Estimated by a model fitted to DFT

WTe2(001) [Pmn21] on BeP2(11-1) [C2/c] was studied in ML-estimated r2SCAN+rVV10 (remark: this method failed a lab check: work of separation), where its ideal work of separation equals 0.3 J/m2.
Nb4AlC3(0001) [P63/mmc] on AgScO2(11-20) [R-3m] was studied in ML-estimated r2SCAN+rVV10 (remark: this method failed a lab check: work of separation), where its ideal work of separation equals 2.8 J/m2.
Ca(111) on ZrO2(100) (polar orthorhombic hafnia structure) was studied in ML-estimated r2SCAN+rVV10 (remark: this method failed a lab check: a work of adhesion's change between two substrates), where its ideal work of separation equals 1.7 J/m2.
Ag3Sn(001) [Pmmn] on ZrH2(101) [I4/mmm] was studied in ML-estimated r2SCAN+rVV10, where its ideal work of separation equals 1.6 J/m2.
Within ML-estimated r2SCAN+rVV10, BeSe(110) [F-43m] on Ag2O3(010) [Fdd2] is found to have an ideal work of separation of 3.2 J/m2.
Within ML-estimated r2SCAN+rVV10, NiAl(110) on top of La-ended La2SiO5(010) (remark: this method failed a lab check: a work of adhesion's change between two substrates) is found to have an ideal work of separation of 1.5 J/m2.
VTc(110) [Pm-3m] on Al(111) [Fm-3m] was studied in ML-estimated r2SCAN+rVV10, where its ideal work of separation equals 4.4 J/m2.
Within ML-estimated r2SCAN+rVV10, Pm-3m PrHg(110) on R3m MoS2(0001) (remark: this method failed a lab check: work of separation) is found to have an ideal work of separation of 1.1 J/m2.
IrO2(101) [P42/mnm] on Co2FeGa(111) [Fm-3m] was studied in ML-estimated r2SCAN+rVV10, where its ideal work of separation equals 4 J/m2.
Within ML-estimated r2SCAN+rVV10, TiAl(101) [P4/mmm] on AgAlTe2(101) [I-42d] (remark: this method failed a lab check: work of separation) is found to have an ideal work of separation of 1.5 J/m2.
Cr2AlC(0001) [P63/mmc] on TlSbTe2(11-20) [R-3m] was studied in ML-estimated r2SCAN+rVV10 (remark: this method failed a lab check: work of separation), where its ideal work of separation equals 2.3 J/m2.
Cu6Sn5(001) [C2/c] on KLaO2(10-14) [R-3m] was studied in ML-estimated r2SCAN+rVV10 (remark: this method failed a lab check: work of separation), where its ideal work of separation equals 0.9 J/m2.